Approximate values from a learned model (not calculations)

[ML-DD-RSH-CAM] In3GaO6 in Ia-3, Mg on Ga's site (remark: further charges may be stable): (+1/0) defect level above the top of the valence band = 1.02 eV
[ML-DD-RSH-CAM] HfZr3S8 in P1, S vacancy (remark: further charges may be stable): (+1/0) defect level above the top of the valence band = 1.82 eV